Neural-network predictions (not simulated directly)

crystal	symmetry	case	functional	remark	result
Cu<sub>2</sub>MgSiSe<sub>3</sub>S	Cm	Si-site Al (Al<sub>Si</sub>), in the growth that favours it most	ML-r2SCAN with HSE06 band edges	further charges may be stable	E<sub>form</sub> (E<sub>F</sub> at midgap) 0.05 eV
Ho<sub>2</sub>SSe<sub>2</sub>	Immm	Ho vacancy (V<sub>Ho</sub>), in the growth that favours it most	ML-r2SCAN+rVV10 with HSE06 band edges	further charges may be stable	E<sub>form</sub> (E<sub>F</sub> at midgap) 2.32 eV
LiCu<sub>2</sub>Cd<sub>4</sub>Ga<sub>3</sub>Se<sub>10</sub>	C2	Cd-site Tb (Tb<sub>Cd</sub>)	an ML model of the study of a defect (r2SCAN, against HSE06's band edges)	further charges may be stable	defect formation energy E<sub>f</sub> (E<sub>F</sub> at midgap, most favorable chemical potentials) 1.08 eV
Ca2Sb2O7	Imma	Si on Sb's site, in the growth that favours it most	ML-r2SCAN with HSE06 band edges	further charges may be stable	E<sub>form</sub> (E<sub>F</sub> at midgap) 1.84 eV
Zn2V2O7	C2/c	Sn on V's site	an ML model of the study of a defect (r2SCAN, against HSE06's band edges, with one trapped carrier's self-interaction removed)	further charges may be stable	defect formation energy E<sub>f</sub> (E<sub>F</sub> at midgap, most favorable chemical potentials) 2.16 eV
ScC<sub>2</sub>O<sub>4</sub>	P2<sub>1</sub>/c	O-site Li (Li<sub>O</sub>), in the growth that favours it most	ML-r2SCAN with HSE06 band edges	further charges may be stable	E<sub>form</sub> (E<sub>F</sub> at midgap) 2.60 eV
Sr<sub>2</sub>TiO<sub>4</sub>	I4/mmm	Sr-site La (La<sub>Sr</sub>)	an ML model of the study of a defect (r2SCAN, against HSE06's band edges)	further charges may be stable	defect formation energy E<sub>f</sub> (E<sub>F</sub> at midgap, most favorable chemical potentials) -2.10 eV
ordered In<sub>0.5</sub>Ga<sub>0.5</sub>As	I-42d	Ga-site Mn (Mn<sub>Ga</sub>), in the growth that favours it most	ML-r2SCAN+rVV10 with HSE06 band edges	further charges may be stable	E<sub>form</sub> (E<sub>F</sub> at midgap) 0.52 eV